| Formula | Space group | Theory | Remark | Result |
|---|---|---|---|---|
| a-Ta0.22Ge0.17Si0.12Te0.49 | - | ML-r2SCAN with HSE06's shift | a learned potential made the glass; this method failed a lab check | estimated optical band gap (Tauc) 1.23 eV |
| Hf2Cr6Fe2CuP9 | Pmma | ML-HSE06 hybrid DFT | - | estimated energy band gap 0.00 eV |
| P6/mmm HfB2(11-20) on R-3 CaSnO3(10-14), fit 2 | - | ML-r2SCAN+rVV10 with HSE06 band edges | this method failed a lab check | n-type Schottky barrier height 0.71 eV |
| Lu1 Tl3(2 1 1) | Pm-3m | ML-r2SCAN meta-GGA | - | surface energy per unit area 0.61 J m-2 |
| In3 Si1(0 0 1) | P-4m2 | ML-r2SCAN meta-GGA | - | surface energy per unit area 0.50 J m-2 |
| Bi3 Co3 Ni1 Pt5 | R3 | ML-r2SCAN meta-GGA | - | ωp 2.75 eV |
| amorphous B45N55 at 2.725 g/cm³ | - | ML-r2SCAN+rVV10 | a learned potential made the glass | formation energy relative to the pure elements -1.03 eV/atom |
| Mg3 N6 Sc2 Ta1(1 1 -8) | C2/m | an ML model of the study of adsorption in HSE06 (starting from r2SCAN's structures) | - | S adsorption energy (HSE06) -1.07 eV |
| Ca1 Cr1 F5(1 0 0) | P2_12_12_1 | ML-r2SCAN+U+rVV10 | - | surface energy per unit area 0.71 J m-2 |
| Ag1 Ce2 Li1 S4 | Cmcm | ML-r2SCAN+rVV10 | - | average electron effective mass 1.51 m₀ |
| SrBiO3 (10-1) (P2_1/c) with a Ta3S2 (010) (Aem2) overlayer | - | ML-r2SCAN+rVV10 with HSE06 band edges | this method failed a lab check | n-type Schottky barrier height 0.08 eV |
| ZrRu2 in contact with Si (110), with interfacial Bi | - | ML-r2SCAN with HSE06 band edges | this method failed a lab check | n-type Schottky barrier height 0.38 eV |